amorphous Ge oxynitride with 48% N by ML-r2SCAN+rVV10 (remark: a learned potential made the glass) => E_form -0.9 eV atom⁻¹
YPd3Ga2 [P63/mmc, no. 194] by ML-r2SCAN => shear modulus μ 49 GPa